Formula	Space group	Functional	Predicted Eg^SOC [eV]
LiLaSr₂Se₄	P2/m, #10	ML-r2SCAN+rVV10	1.7
BaAuNi2	P21/m	ML-r2SCAN meta-GGA	0.0
Ga₄Cu₂Hf₃	Cm, #8	ML-r2SCAN meta-GGA	0.0
Sr4CoTaO8	Cmmm	ML-r2SCAN+U	2.5